1. MgPd2 (Immm): ML-DFT-r2SCAN interband contribution to ε2 at 1 eV 24
2. Sc2MgGeP4 (P2/m): ML-r2SCAN+rVV10 interband contribution to ε2 at 2 eV 13
3. LiBaNpO5 (C2/c): ML-DFT-r2SCAN heat capacity per unit mass at constant volume and 298 K 0.35 J g⁻¹ K⁻¹
4. CrH42C9N27 (Amm2): ML-r2SCAN+rVV10 shifted to the HSE06 gap predicted offset of the absorption onset above the band gap 0.99 eV